Rough figures, taken from calculations and perturbed at random

[approximate HSE06] Hf0.5Zr0.5O2 in hafnia's polar orthorhombic form, with Hf and Zr in alternate (001) planes, N_O-Sr_Hf pair (remark: the host may rearrange around N_O–Sr_Hf(+3)): thermodynamic charge transition level (+3/+2) from the valence band = 1.03 eV
[approximate HSE06] Ge-I, N_Ge-N_Ge pair: binding energy for E_F pinned at mid-gap = 2.24 eV